Estimates for ideal, clean interfaces

Calculations on a film of La (001) on MgF2 (110) (rutile type) with surrogate r2SCAN+rVV10 (remark: this method failed a lab check: a work of adhesion's change between two substrates) yield a work of separation W_sep of 0.7 J m⁻². With surrogate r2SCAN+rVV10, we obtain for Fm-3m LaSb(100) on Pm-3m TiRu(100) a work of separation W_sep of 2.57 J m⁻². With surrogate r2SCAN+rVV10, we obtain for a VIr3 (100)/Sm2O2Se (01-11) junction (remark: this method failed a lab check: work of separation) a work of separation W_sep of 2.37 J m⁻². With surrogate r2SCAN+rVV10, we obtain for a TiC (100)/Mg3NF3 (100) junction (remark: this method failed a lab check: work of separation) a work of separation W_sep of 2.22 J m⁻². Calculations on a cubic PbTiO3 (100)/CaMg2Bi2 (0001) junction with surrogate r2SCAN+rVV10 yield a work of separation W_sep of 1.34 J m⁻². Calculations on a film of Ce (111) on N-terminated TaN (0001) (tungsten carbide structure) with surrogate r2SCAN+rVV10 (remark: this method has passed no lab check, and failed one on pairs that react) yield a work of separation W_sep of 5.56 J m⁻². With surrogate r2SCAN+rVV10, we obtain for a VTc (111)/CrO2 (100) junction a work of separation W_sep of 2.98 J m⁻². With surrogate r2SCAN+rVV10, we obtain for a NdB6 (111)/MoB2 (10-14) junction a work of separation W_sep of 2.3 J m⁻². With surrogate r2SCAN+rVV10, we obtain for a LaPd3 (111)/K3Sb (0001) junction (remark: this method failed a lab check: work of separation) a work of separation W_sep of 1.09 J m⁻². Calculations on a TaRu (101)/Th (111) junction with surrogate r2SCAN+rVV10 yield a work of separation W_sep of 3.36 J m⁻². With surrogate r2SCAN+rVV10, we obtain for a RuSb2 (101)/Ge (111) junction a work of separation W_sep of 2.03 J m⁻². With surrogate r2SCAN+rVV10, we obtain for a Sn (100)/Sb2S3 (100) junction (remark: this method failed a lab check: work of separation) a work of separation W_sep of 0.35 J m⁻². Calculations on a BeSiN2 (010)/CdAs2O6 (10-10) junction with surrogate r2SCAN+rVV10 yield a work of separation W_sep of 3.58 J m⁻². Calculations on P4/nmm CuMnAs(001) on I-4 Cu2ZnSnS4(100) with surrogate r2SCAN+rVV10 (remark: this method failed a lab check: work of separation) yield a work of separation W_sep of 1.94 J m⁻². With surrogate r2SCAN+rVV10, we obtain for a Pd4Se (100)/Hf2Te (100) junction a work of separation W_sep of 3.17 J m⁻². With surrogate r2SCAN+rVV10, we obtain for I4/mmm In(101) on F-43m ZnTe(100) (remark: this method failed a lab check: work of separation) a work of separation W_sep of 0.66 J m⁻².